Output of a DFT surrogate for materials that may not exist.

1. BaZn$_{8}$Sn$_{2}$ (C2/m): ML-r²SCAN resistivity times mean free path along worst axis 25.6 ×10⁻¹⁶ Ω m²